Formula  Space group  Functional  Remark  Result
InP/In0.1875Al0.8125As0.1875Sb0.8125 on InP(001)  -  ML-HSE06+SOC  this method failed a lab check  valence band step from In0.1875Al0.8125As0.1875Sb0.8125 to InP -0.90 eV
Pd13Sb2  P-1, no. 2  ML-PBEsol  -  room-temperature resistivity 19.0 μΩ cm
a-Ti0.55Y0.24Al0.11Zr0.1O1.82  -  ML-r2SCAN+rVV10  a learned potential made the glass  per-atom formation energy -3.50 eV per atom
Mn8Te(001) slab  I4/mmm, no. 139  ML-r2SCAN  -  E_surf 0.92 J/m2